Surrogate-model predictions.

ML-r²SCAN on a learned potential's paths run on Sr3Ni8Hf (R-3m), Ni hopping between interstitial positions, path: the easiest finished: activation energy for migration = 0.6 eV
ML-r²SCAN+U on a learned potential's paths run on Ba8Fe8O21 (P1), Ba vacancy diffusion, ion charge: 2, path: the easiest finished: activation energy for migration = 2.0 eV
ML-HSE06 on a learned potential's paths run on Tl3VS4 (I-43m), Tl migration by the interstitial mechanism, charge: 1, path: the easiest finished: activation energy for migration = 0.0 eV
ML-r²SCAN on a learned potential's paths run on In2GeAs2P (P-4m2), In vacancy diffusion, ion charge: 3, path: the easiest finished: activation energy for migration = 1.2 eV
ML-HSE06 on a learned potential's paths run on Sr5HfTi3Al2O16 (P3), Sr migration by the vacancy mechanism, charge: 2, path: the easiest finished: activation energy for migration = 3.6 eV
ML-HSE06 on a learned potential's paths run on Y3CuSiSe7 (P63), Si hopping between interstitial positions, ion charge: 2, path: the easiest finished: activation energy for migration = 0.7 eV
ML-r²SCAN on a learned potential's paths run on Zr2InN MAX phase, N hopping between interstitial positions, path: the easiest finished: activation energy for migration = 1.2 eV
ML-r²SCAN on a learned potential's paths run on Mg8Ni4B (Fd-3m), B hopping between interstitial positions, path: the easiest finished: activation energy for migration = 1.0 eV
ML-HSE06 on a learned potential's paths run on BZO (Pnma), Ba vacancy diffusion, ion charge: 2, path: the easiest finished: activation energy for migration = 3.5 eV
ML-r²SCAN on a learned potential's paths run on Ca2PdIn (R3m), Pd vacancy diffusion, path: the easiest finished: activation energy for migration = 1.0 eV
ML-HSE06 on a learned potential's paths run on ordered W0.5Mo0.5O3 (P1), O vacancy diffusion, ion charge: -2, path: the easiest finished: activation energy for migration = 0.8 eV
ML-HSE06 on a learned potential's paths run on ZrO2 (Pbca), O migration by the vacancy mechanism, charge: -2, path: the easiest finished: activation energy for migration = 0.7 eV
ML-r²SCAN on a learned potential's paths run on Ca2In (Pnma), Ca vacancy diffusion, path: the easiest finished: activation energy for migration = 0.4 eV
ML-HSE06 on a learned potential's paths run on magnesium silicon arsenide (I-42d), Mg vacancy diffusion, ion charge: 2, path: the easiest finished: activation energy for migration = 0.5 eV
ML-HSE06 on a learned potential's paths run on AlGaAs2 (P-4m2), Al migration by the interstitial mechanism, charge: 3, path: the easiest finished: activation energy for migration = 1.0 eV
ML-r²SCAN+rVV10 on a learned potential's paths run on La2N (R-3m), La vacancy diffusion, path: the easiest finished: activation energy for migration = 0.8 eV
ML-r²SCAN+rVV10 on a learned potential's paths run on Rb2MgTeS (P4mm), Te vacancy diffusion, ion charge: -2, path: the easiest finished: activation energy for migration = 1.2 eV
ML-r²SCAN on a learned potential's paths run on Sn2FeAs (I-42d), As hopping between interstitial positions, path: the easiest finished: activation energy for migration = 0.6 eV
ML-HSE06 on a learned potential's paths run on Ba3Mn2O7 (I4/mmm), O migration by the vacancy mechanism, charge: -2, path: the easiest finished: activation energy for migration = 0.9 eV
ML-r²SCAN on a learned potential's paths run on FePd2Te2 (Ibam), Pd migration by the interstitial mechanism, path: the easiest finished: activation energy for migration = 0.4 eV
ML-r²SCAN on a learned potential's paths run on Ni5Ga2Ge (I4/mmm), Ni vacancy diffusion, path: the easiest finished: activation energy for migration = 1.0 eV
ML-r²SCAN+rVV10 on a learned potential's paths run on Gd2ZnO4 (C2/m), Zn migration by the interstitial mechanism, charge: 2, path: the easiest finished: activation energy for migration = 0.5 eV
ML-r²SCAN on a learned potential's paths run on BaSm2O4 (Pnma), O hopping between interstitial positions, ion charge: -2, path: the easiest finished: activation energy for migration = 0.7 eV
ML-r²SCAN on a learned potential's paths run on BeGa8S13 (P21/c), Ga vacancy diffusion, ion charge: 2, path: the easiest finished: activation energy for migration = 1.1 eV
ML-r²SCAN on a learned potential's paths run on Pt3Ir (Pm-3n), Pt vacancy diffusion, path: the easiest finished: activation energy for migration = 1.2 eV
ML-r²SCAN on a learned potential's paths run on Ta2C (P-31m), Ta migration by the interstitial mechanism, path: the easiest finished: activation energy for migration = 1.0 eV
ML-r²SCAN+rVV10 on a learned potential's paths run on Ba6P3O (Cmc21), O hopping between interstitial positions, path: the easiest finished: activation energy for migration = 0.9 eV
ML-r²SCAN+rVV10 on a learned potential's paths run on AsTe (P-3m1), As vacancy diffusion, path: the easiest finished: activation energy for migration = 1.4 eV
ML-r²SCAN+rVV10 on a learned potential's paths run on Tl3NbS4 (I-43m), Tl vacancy diffusion, ion charge: 1, path: the easiest finished: activation energy for migration = 0.2 eV
ML-r²SCAN on a learned potential's paths run on NaGd(NH2)4 (C2/c), Gd hopping between interstitial positions, ion charge: 2, path: the easiest finished: activation energy for migration = 1.3 eV
ML-r²SCAN on a learned potential's paths run on KTa7Nb2C9 (P4/mmm), C vacancy diffusion, path: the easiest finished: activation energy for migration = 3.0 eV
ML-HSE06 on a learned potential's paths run on La6YLu3O15 (P312), O vacancy diffusion, ion charge: -2, path: the easiest finished: activation energy for migration = 0.7 eV